To the reader: each result here is what a machine-learned model estimates the named functional would give, not a calculation or measurement. Some random noise has been added.

The surrogate HSE06 number for the binding energy (positive if they attract) (between neutral defects) of a complex of a Cu interstitial defect and a Pd interstitial defect in cubic indium oxide is 0.7 eV.
As for C on O's site next to interstitial Nb in rutile SnO2 (P42/mnm), the binding energy of the complex for neutral pair from neutral constituents (positive if bound) with surrogate HSE06 comes out at 4.2 eV.
Estimated binding energy Eb (positive means attraction) for neutral defects for the Na_La–Mn_i pair in rhombohedral lanthanum aluminate (surrogate HSE06): 5.8 eV.
Based on surrogate HSE06, the binding energy (positive if they attract) (between neutral defects) for the Mo_i–Pd_i complex in theta-aluminum(III) oxide is estimated at 1.73 eV.
What does surrogate HSE06 give for the binding energy E_b for neutral defects (positive if bound) of Mg on Y's site next to interstitial Ru in cubic Y2O3 (Ia-3)? about 4.6 eV.
In the case of carbon at the cerium position paired with a boron interstitial defect (C_Ce–B_i) in ceria (CeO2) (#225), the binding energy of the complex for neutral defects (> 0 is attractive) from surrogate HSE06 is about 3.86 eV.
Based on surrogate HSE06, the binding energy Eb (neutral pair from neutral constituents, energy released on pairing) for the Fe interstitial next to the S self-interstitial in tungstenite (S2W) (P63/mmc) is estimated at 1.2 eV.
Our surrogate HSE06 estimate of the binding energy (positive if they attract) (between neutral defects) for the complex formed by N on the O site and a native O interstitial in cubic yttria (Ia-3) is 1.7 eV.
What does surrogate HSE06 give for the E_b for neutral defects (positive if bound) of the complex formed by Cd replacing Sn and Pt in an interstitial position in α-SnO (P4/nmm, no. 129)? 0.6 eV.
The surrogate HSE06 number for the binding energy of the complex (positive means attraction) for neutral defects of Sb on O's site next to interstitial Al in ZrSiO4 (I41/amd) is about 3.5 eV.
For the complex formed by an interstitial H atom and interstitial O in cubic O3Sc2, the binding energy of the complex (energy cost of separating the pair) for neutral defects expected from surrogate HSE06 is 3.8 eV.
The predicted binding energy Eb (positive means attraction) for neutral pair from neutral constituents for Ba on B's site next to interstitial Fe in cubic BAs (F-43m), using surrogate HSE06, is 2.4 eV.
For an added zirconium atom on top of the layer and the silicon-on-S substitution in adjacent positions in the WS$_2$ monolayer lattice, the pair binding energy (neutral charge states, negative if unbound) expected from surrogate HSE06 is 2.59 eV.
The binding energy of the complex (positive if bound) for neutral defects that surrogate HSE06 assigns to a pair made of Al at an interstitial site and Na at an interstitial site in 2H-WS2 is about 0.9 eV.
The surrogate HSE06 data give the binding energy of the complex (neutral pair from neutral constituents, positive means attraction) for Co on Sc's site next to interstitial Na in cubic Sc2O3 (Ia-3) as about 1.3 eV.
Checked the surrogate HSE06 binding energy of the complex (neutral pair from neutral constituents, > 0 is attractive) for Ag on Zn's site next to Si on Zn's site in wurtzite ZnO (P63mc) and got 2.7 eV.
